Surrogate-model predictions

Compound & Space group & System & Theory & Remark & Result \\
\hline
zircon, ZrSiO4 & - & Zn_Si-Ni_i complex & estimated HSE06 & shallow levels aren't counted & ε(-1/-2) referenced to the valence band edge 4.53 eV \\
hexagonal La2O3 & P-3m1 & Cd at a site normally held by La and Mn on the La sublattice side by side & ML-HSE06 & shallow levels aren't counted & energy of the +3/+2 transition above the valence band top 0.47 eV \\
zinc-blende GaAs & - & complex of nitrogen replacing an arsenic atom and interstitial potassium & ML-estimated HSE06 & shallow levels aren't counted & +1/-1 level, VBM-referenced 1.25 eV \\
alpha-quartz SiO2 & - & nearest-neighbor pair of a silicon vacancy and iron at a silicon site & ML-estimated HSE06 & shallow levels aren't counted & +2/+1 thermodynamic level (from VBM) 0.29 eV \\
wurtzite ZnO & P63mc & Nb at a site normally held by Zn paired with one Sn atom in place of a host Zn atom at nearest-neighbour distance & ML-estimated HSE06 & shallow levels aren't counted & ε(+4/+3) above the valence band maximum 1.12 eV \\
silicon & - & Fe interstitial immediately neighbouring an extra H atom between lattice sites & surrogate HSE06 & shallow levels aren't counted & +1/0 charge-state transition energy above the VBM 0.05 eV \\
2H-MoS2 & - & Ba on Mo's site next to F on S's site & estimated HSE06 & shallow levels aren't counted & transition level above valence band (-1/-2) 1.38 eV \\
bulk 2H-WS2 & - & first-neighbour pair formed by an extra F atom between lattice sites and C at an interstitial site & ML-HSE06 & shallow levels aren't counted & +1/0 thermodynamic level (from VBM) 0.9 eV \\
α-Al2O3 & - & I occupying one O site and Fe on the Al sublattice on neighbouring sites & estimated HSE06 & shallow levels aren't counted & thermodynamic 0/-1 level above the valence band 6.69 eV \\
monoclinic HfO2 & P21/c & Al_Hf-I_O complex & ML-HSE06 & shallow levels aren't counted & +4/+2 thermodynamic level (from VBM) 0.99 eV \\
cuprite Cu2O & - & interstitial K as a nearest neighbour of the N_i defect & estimated HSE06 & shallow levels aren't counted & transition level above valence band (+1/0) 0.44 eV \\
wurtzite AlN & - & complex of Y substituting for Al and a Na interstitial & ML-predicted HSE06 & shallow levels aren't counted & transition level above valence band (+1/-1) 5.27 eV \\